In place of calculations or measurements, all entries below give a machine-learned model's estimate of what the named method would yield. Some random noise has been added.

We report the surrogate r2SCAN relaxed adhesion energy (work per area to split the interface, minimized over which surface keeps the impurity) for the Pd(001)/RuO₂(101) (rutile structure) interface after the addition of 3.4 atoms of S per square nanometre (remark: not checked against measurements) as 0.79 J m-2.
With the surrogate r2SCAN functional, the relaxed film-substrate work of separation for Mo(110) on Co-terminated CoSi(111) (FeSi structure) with 7.0 atoms of Al per square nanometre between them (remark: not checked against measurements) works out to 2.8 J m-2.
For the Cu(001)/CoSi(110) (FeSi structure) stack with Si at 5.5 atoms per nm² between the layers (remark: not checked against measurements), the relaxed separation energy per unit area expected from surrogate r2SCAN is 2.8 J m-2.
System: a film of Ca(111) on N-terminated Ta₂N(11-21) (ε-Fe2N structure) with N at 12.7 atoms per nm² at the interface (remark: not checked against measurements); functional: surrogate r2SCAN; relaxed work of adhesion: about 0.75 J m-2.
Surrogate r2SCAN puts the impurity-modified work of separation for the RuAl(110)/CaF₂(110) (fluorite structure) junction incorporating N at an areal density of 2.4 nm^-2 (remark: not checked against measurements) at 0.5 J m-2.
This section concerns Bi(0001) on GaN(10-10) (wurtzite structure) with 1.1e15 atoms/cm² of S between them (remark: not checked against measurements), whose relaxed interfacial work of separation in surrogate r2SCAN is 0.28 J m-2.
System: the Sn(100)/NbN(001) (rock salt structure) junction incorporating 5.2 Al atoms per square nanometre (remark: this method has passed no lab check, and failed one on pairs that react); functional: surrogate r2SCAN+rVV10; relaxed separation work: about 1.7 J m-2.
Note on a film of Sr(111) on V₂C(111) (ζ-Fe2N structure) with B at an areal density of 11.2 nm^-2 at the interface (remark: this method has passed no lab check, and failed one on pairs that react): work of separation (relaxed separated slabs minus the joined interface, per unit area, with the impurity on its preferred side) with surrogate r2SCAN+rVV10 is 2.8 J m-2.
In surrogate r2SCAN+rVV10, the relaxed interfacial work of separation associated with the Cu(111)/Ti-terminated TiB₂(0001) (aluminium diboride structure) interface with 7.0 atoms/nm² of H (remark: this method has passed no lab check, and failed one on pairs that react) is 2.9 J m-2.
[surrogate r2SCAN+rVV10] The work of separation (relaxed separated slabs minus the joined interface, per unit area, with the impurity on its preferred side) for VN(001) (rock salt structure) coated with Sn(100), with S at 1.12 monolayer coverage at the boundary (remark: this method has passed no lab check, and failed one on pairs that react) is 1.0 J m-2.
This section concerns a layer of Cu(111) on a substrate of Zr-terminated ZrB₂(0001) (aluminium diboride structure) with C impurities at 4.9e14 cm⁻² sandwiched between them (remark: not checked against measurements), whose separation energy per unit area (after relaxation, impurity kept on the side that minimizes the energy) in surrogate r2SCAN is about 3.64 J m-2.
Applied to a film of Ir(111) on ZnO(10-10) (wurtzite structure) with N at an areal density of 7.0 nm^-2 at the interface (remark: not checked against measurements), surrogate r2SCAN gives the relaxed separation work (lower of the values for leaving the impurity on the film or on the substrate) as 0.61 J m-2.
In the case of the Na(110)/Si-terminated CoSi(111) (FeSi structure) boundary decorated with 3.8 atoms/nm² of Ti (remark: this method has passed no lab check, and failed one on pairs that react), the relaxed work of separation (impurity left on the energetically preferred surface) from surrogate r2SCAN+rVV10 is 1.41 J m-2.
The relaxed separation work that surrogate r2SCAN+rVV10 assigns to the TiN(001)/Hf-terminated SrHfO₃(101) (orthorhombic perovskite structure) boundary decorated with 9.0e14 P atoms per square centimetre (remark: this method failed a lab check: a work of adhesion's change between two substrates) is 1.0 J m-2.
Using surrogate r2SCAN+rVV10, we find that the interfacial work of separation for Bi(0001) on MoN-terminated MoN(11-20) (δ-MoN structure) with C impurities at 1.1e15 cm⁻² where the two meet (remark: this method has passed no lab check, and failed one on pairs that react) is about 0.6 J m-2.
As for Ag(111)/Ti-terminated Ti₂SC(0001) (211 MAX structure) with N at an areal density of 14.5 nm^-2 between film and substrate (remark: this method has passed no lab check, and failed one on pairs that react), the relaxed work of separation (impurity left on the energetically preferred surface) with surrogate r2SCAN+rVV10 comes out at about 1.0 J m-2.
Property: relaxed work of separation; system: NaTaO₃(120) (orthorhombic perovskite structure) covered first with an amount of B equivalent to 1 ML and then with Pd(001) (remark: this method failed a lab check: a work of adhesion's change between two substrates); surrogate r2SCAN+rVV10 value: 1.14 J m-2.
